# Approximate values from a learned model for possibly hypothetical materials (not calculations)

formula, space group, theory, result
IrBe4Al, #216, ML-r2SCAN meta-GGA, high-frequency dielectric constant ε∞ (r2SCAN) 21.7
BaCu2S2 (001), #70, ML-r2SCAN meta-GGA, surface energy per unit area 0.56 J/m²
Te in Pt at 900 K, -, ML-r2SCAN meta-GGA, free energy of grain boundary segregation -0.70 eV
ordered Sn2Sb0.5As2.5, #139, ML-r2SCAN meta-GGA, electron-phonon resistivity at 300 K 12.3 μΩ-cm